Learned estimates of DFT results for real and hypothetical materials (not first-principles results):

We ran ML-DFT-r2SCAN on KPt4Si4 (I422, #97) and found that its atomisation energy per atom including spin-orbit effects is 5.2 eV/atom.